# Properties predicted by machine learning (not first-principles results)

Sb$_3$AsS$_6$ [Pmc2$_1$] | ML-r²SCAN+rVV10 | average elastic wave velocity v$_m$: 2.15 km s⁻¹